Estimated by a model fitted to DFT

The Fe_i–Zr_Al center in wurtzite aluminum nitride was studied in surrogate HSE06, where its binding energy (positive if they attract) (Zr_Al(+1) + Fe_i(+2) → Zr_Al–Fe_i(+3)) equals -0.99 eV.
The Zn_Ga–Na_Ga center in wurtzite gallium(III) nitride was studied in ML-predicted HSE06, where its binding energy (positive if they attract) (Fermi level at the conduction band's bottom) equals -0.97 eV.
Within estimated r2SCAN, vacancy-mediated vanadium diffusion on the Si sublattice in Si (silicon) (space group Fd-3m, cubic) (diamond-cubic, net charge 0) is found to have a migration barrier of 1.74 eV.
The Mn_Hf–Fe_Hf center in monoclinic hafnium dioxide was studied in surrogate HSE06, where its binding energy (positive if they attract) (Fe_Hf(-2) + Mn_Hf(-2) → Fe_Hf–Mn_Hf(-4)) equals -0.75 eV.